{"formula": "Fe4N(110) (Pm-3m) on InP(100) (F-43m), fit 2", "xc": "ML-r2SCAN+rVV10 with HSE06 band edges", "remark": "this method failed a lab check", "electron barrier [eV]": 0.52}
{"formula": "Nb4AlC3(0001) (P6_3/mmc) on SrCaSn(001) (Pnma)", "xc": "ML-r2SCAN+rVV10 with HSE06 band edges", "remark": "this method failed a lab check", "electron barrier [eV]": 0.34}
{"formula": "Fe(110) (Im-3m) on LiO(0001) (P6_3/mmc)", "xc": "ML-r2SCAN+rVV10 with HSE06 band edges", "remark": "this method failed a lab check", "electron barrier [eV]": 3.62}
{"formula": "YGa2(10-11) (P6/mmm) on Ga2O3(100) (C2/m)", "xc": "ML-r2SCAN+rVV10 with HSE06 band edges", "remark": "this method failed a lab check", "electron barrier [eV]": 0.11}
{"formula": "Pnma TiSi(001) on I4/mmm Ba2ZrO4(001)", "xc": "ML-r2SCAN+rVV10 with HSE06 band edges", "remark": "this method failed a lab check", "electron barrier [eV]": 0.68}
{"formula": "Ru(10-10) (P6_3/mmc) on TeO2(101) (P4_12_12)", "xc": "ML-r2SCAN+rVV10 with HSE06 band edges", "remark": "this method failed a lab check", "electron barrier [eV]": 1.87}
{"formula": "Fe(110) (Im-3m) on V3As5(001) (Cmcm)", "xc": "ML-r2SCAN+rVV10 with HSE06 band edges", "remark": "this method failed a lab check", "electron barrier [eV]": 0.51}
{"formula": "Nb3Al2C(110) (P4_132) on InS(100) (Pnnm)", "xc": "ML-r2SCAN+rVV10 with HSE06 band edges", "remark": "this method failed a lab check", "electron barrier [eV]": 0.20}
{"formula": "HoRh(110) (Pm-3m) on GaSe(0001) (P6_3/mmc)", "xc": "ML-r2SCAN+rVV10 with HSE06 band edges", "remark": "this method failed a lab check; 4f levels left out", "electron barrier [eV]": 0.42}
{"formula": "Pd(100) (Fm-3m) on CaGeN2(100) (I-42d), fit 2", "xc": "ML-r2SCAN+rVV10 with HSE06 band edges", "remark": "this method failed a lab check", "electron barrier [eV]": 2.65}
{"formula": "P213 CoSi(100) on P21/c HfO2(11-1)", "xc": "ML-r2SCAN+rVV10 with HSE06 band edges", "remark": "this method failed a lab check", "electron barrier [eV]": 1.84}
{"formula": "Cu2SnTe3(101) (Imm2) on BaCu2Se2(001) (Pnma)", "xc": "ML-r2SCAN+rVV10 with HSE06 band edges", "remark": "this method failed a lab check", "electron barrier [eV]": 1.15}
{"formula": "Al(100) (Fm-3m) on ZrO2(11-1) (P2_1/c)", "xc": "ML-r2SCAN+rVV10 with HSE06 band edges", "remark": "this method failed a lab check", "electron barrier [eV]": 0.88}
{"formula": "Zr(10-11) (P6_3/mmc) on RbF(100) (Fm-3m)", "xc": "ML-r2SCAN+rVV10 with HSE06 band edges", "remark": "this method failed a lab check", "electron barrier [eV]": 0.63}
{"formula": "PdSb2(111) (Pa-3) on RuP2(101) (Pnnm)", "xc": "ML-r2SCAN+rVV10 with HSE06 band edges", "remark": "this method failed a lab check", "electron barrier [eV]": 0.59}
{"formula": "Cu(100) (Fm-3m) on SnSe(100) (Pnma)", "xc": "ML-r2SCAN+rVV10 with HSE06 band edges", "remark": "this method failed a lab check", "electron barrier [eV]": 0.21}